crystal & functional & remark & interface separation energy [J/m^2] \\
\hline
NiAl(110)/IrO$_{2}$(110) stack & ML-r²SCAN+rVV10 & this method failed a lab check & 2.9 \\
Zr(0001)/Ti-ended Ti$_{2}$GaC(0001) stack & ML-r²SCAN+rVV10 & this method failed a lab check & 4.1 \\